Machine-learning estimates, not calculations

baddeleyite (ZrO2), B substituting for Zr next to F replacing an O atom | ML-HSE06 | binding energy, neutral complex from neutral partners 4.81 eV
cuprite Cu2O, Zn replacing a Cu atom next to an extra, interstitial Cr atom | surrogate HSE06 | stabilization energy of the pair in Zn_Cu(+1) + Cr_i(+1) → Zn_Cu–Cr_i(+2) -0.18 eV
monoclinic Ga2O3, interstitial H next to interstitial Li | estimated HSE06 | energy released by the reaction H_i(+1) + Li_i(+1) + 2 e⁻ → H_i–Li_i(0) 0.03 eV
4H-CSi, vanadium atom occupying a Si lattice site complexed with a Nb atom occupying a C lattice site | ML-predicted HSE06 | binding energy (positive if they attract) (Nb_C(0) + vanadium_Si(-1) → Nb_C–vanadium_Si(-1)) 1.13 eV
rutile SnO2 (P42/mnm), Mg substituting for Sn adjacent to the Zn-on-Sn substitution | surrogate HSE06 | binding energy (attraction positive) for Mg_Sn(-2) + Zn_Sn(-2) → Mg_Sn–Zn_Sn(-4) -1.52 eV
2H-MoS2 (P63/mmc), nearest-neighbor pair of tellurium replacing a sulfur atom and gallium in place of one molybdenum atom | ML-estimated HSE06 | binding energy for E_F pinned at the valence band's top 0.56 eV
wurtzite AlN, iron at an aluminum site beside substitutional beryllium on the aluminum sublattice | ML-predicted HSE06 | binding energy in the neutral charge state 0.29 eV
α-quartz SiO2, interstitial C with substitutional Ga on the Si site as its nearest neighbour | estimated HSE06 | association energy for Ga_Si(-1) + C_i(+2) → Ga_Si–C_i(+1) 3.34 eV
monoclinic HfO2, La-on-Hf substitution immediately neighbouring the O interstitial | ML-predicted HSE06 | charge-conserving binding energy for La_Hf(0) + O_i(+2) → La_Hf–O_i(+2) 0.96 eV
diamond-cubic Ge (Fd-3m), interstitial C immediately neighbouring an interstitial O atom | ML-estimated HSE06 | binding energy for C_i(0) + O_i(0) → C_i–O_i(0) 1.26 eV
diamond, Zn-on-C substitution adjacent to Ni at an interstitial site | ML-HSE06 | fixed-charge binding energy for Zn_C(-1) + Ni_i(+1) → Zn_C–Ni_i(0) 3.62 eV
hexagonal La2O3 (P-3m1), complex of a Na_La substitution and a S_O substitution | surrogate HSE06 | binding energy for all-neutral constituents 3.3 eV